compound & space group & case & method & remark & result \\
\hline
monoclinic HfV$_{2}$O$_{5}$ & #14 & - & ML-HSE06 & - & clamped-ion dielectric permittivity ε(∞) 5.03 \\
amorphous Si$_{24.8}$Y$_{6.9}$Ti$_{2.8}$O$_{65.5}$ & - & - & ML-HSE06 & a learned potential made the glass & estimated band gap (tail states included) 4.92 eV \\
Sr2Tl3Zn2Se4SO11 & P-1 & - & ML-r²SCAN & without LO-TO splitting & highest Γ-point phonon frequency 959 cm^-1 \\
Rh alloyed with H (T = 600 K) & - & - & ML-r²SCAN & - & grain boundary segregation free energy -0.38 eV \\
CuPd(110) coating on Li-terminated γ-LiAlO2-structured LiAlO$_{2}$(101) & - & - & ML-r2SCAN+rVV10 & this method failed a lab check & work of separation 0.77 J m⁻² \\
monoclinic La$_{2}$O$_{2}$(SO$_{4}$) & #15 & Y$_\text{La}$, growth conditions giving the lowest defect formation energy & ML-r2SCAN with HSE06 band edges & further charges may be stable & midgap formation energy 0.30 eV \\
tetragonal Cu$_{4}$NiGa$_{3}$Te$_{8}$ & #81 & - & ML-r²SCAN & - & ΔH$_{f}$ -0.26 eV atom⁻¹ \\
In$_{0.3125}$Al$_{0.3125}$Ga$_{0.375}$N/AlN interface grown on Al$_{0.5}$Ga$_{0.5}$N(10$\bar{1}$0) & - & - & ML-HSE06 with spin–orbit coupling & this method failed a lab check & valence band lineup (first layer measured from the second layer) 0.94 eV \\
monoclinic FeAl$_{5}$Lu$_{3}$As$_{8}$O$_{32}$(AsO$_{4}$) & #5 & - & ML-r2SCAN+U & - & K$_{0}$ 91 GPa \\
ReRu deposited on amorphous SiO$_{2}$ & - & - & ML-r²SCAN & a learned potential made the glass; this method failed a lab check & Φ$_{m}$,eff 4.30 eV \\
film of CsCl(110) (Pm$\bar{3}$m) on AgCuS(110) (Cmcm), coincidence cell 2 & - & - & ML-r2SCAN+rVV10 with HSE06 band edges & - & valence band lineup (film measured from the substrate) -2.98 eV \\
orthorhombic GeFe$_{5}$Sc$_{6}$ & #65 & - & ML-r2SCAN, from the Fermi surface & - & mean plasma frequency 3.17 eV \\
rhombohedral Ca$_{4}$CdSn$_{2}$ & #166 & - & ML-HSE06 & - & estimated E$_{g}$ 0.00 eV \\
Ag2CuGeS4 & Pmn21 & (010) surface & ML-r2SCAN+rVV10 & - & E$_{vac}$ − E$_{F}$ 5.74 eV \\
amorphous germanium-selenium (67 at.% Ge and 33 at.% Se) & - & - & ML-r2SCAN with HSE06's shift & a learned potential made the glass; this method failed a lab check & estimated Tauc-plot optical bandgap 0.48 eV \\
monoclinic GaSnN & #12 & - & ML-r2SCAN+rVV10 & - & K$_{0}$ 49.5 GPa \\
AuIn$_{2}$(111) contact to ML h-BN & - & - & ML-r2SCAN+rVV10 with HSE06 band edges & this method failed a lab check & E$_{c}$ − E$_{F}$ at the interface 2.69 eV \\
SrZnAsF & P4/nmm & (100) surface, from the bulk band edges & ML-r²SCAN & - & valence band maximum below the vacuum level 3.66 eV \\
In$_{0.125}$Al$_{0.1875}$Ga$_{0.6875}$As/Al$_{0.6875}$In$_{0.3125}$P interface grown on In$_{0.205}$Ga$_{0.795}$As(001) & - & - & ML-HSE06 with spin–orbit coupling & this method failed a lab check & conduction band lineup (second layer measured from the first layer) 0.03 eV \\
Pm-3m MgAu(111) on P63/m LaBr3(10-11) & - & - & ML-r2SCAN+rVV10 with HSE06 band edges & this method failed a lab check & E$_{c}$ − E$_{F}$ at the interface 1.13 eV \\
amorphous Al64Ni36 oxide & - & - & ML-r2SCAN with HSE06's shift & a learned potential made the glass; this method failed a lab check & estimated Tauc-plot optical bandgap 4.50 eV \\
AlN(0001) with an IrGa overlayer & - & - & ML-r2SCAN with HSE06 band edges & this method failed a lab check & E$_{c}$ − E$_{F}$ at the interface 2.79 eV \\
Ga$_{0.5}$In$_{0.5}$P/Al$_{0.6875}$In$_{0.3125}$As interface grown on GaP(001) & - & - & ML-HSE06 with spin–orbit coupling & this method failed a lab check & conduction band lineup (second layer measured from the first layer) -0.30 eV \\
rhombohedral Na$_{4}$BaP$_{2}$ & #166 & - & ML-r²SCAN & - & modulus of rigidity 20.7 GPa \\